Output of a DFT surrogate for known or invented materials (not calculations)

Calculations on 1L SnSe/Sn(100) with ML-r2SCAN+rVV10 yield an unrelaxed separation energy per unit area of 0.6 J/m².